* Mn3Pd2Te8(001) surface (C2/m, monoclinic): ML-LDA work function 5.11 eV
* Mn2Cu3Ge (P6_3/mmc, hexagonal): ML-r2SCAN formation energy -0.10 eV per atom
* MgBe4S5 (I-4): ML-r2SCAN+rVV10 mean electron effective mass 0.43 electron masses
* AlGaN2(10-10) covered by VSi2: ML-r2SCAN interface energy 2.07 J/m²